Estimates from a network trained on simulations (not calculations).

formula & space group & theory & result \\
\hline
sodium lanthanum selenide (NaLaSe2) & #166 & ML-r²SCAN and r²SCAN+rVV10 & largest ω_LO among the polar modes 218 cm⁻¹ \\
cadmium gallium phosphide (Cd7GaP16) & #1 & ML-r2SCAN & maximum longitudinal piezoelectric strain coefficient 3.0 pC/N \\
magnesium strontium telluride (MgSr3Te4) & #123 & ML-r²SCAN+rVV10 & maximum phonon gap 5 cm⁻¹ \\
SrLa8Pd6 intermetallic & #148 & ML-r2SCAN & absorption cross section per unit volume of a small sphere in water from 400 to 700 nm 24.4 μm²/μm³ \\